Neural-network predictions for real and hypothetical materials (not simulated directly)

| Crystal | Symmetry | Theory | Estimated band gap [eV] |
|---|---|---|---|
| Na2CuGeO4 | P1 | ML-r2SCAN meta-GGA | 1.36 |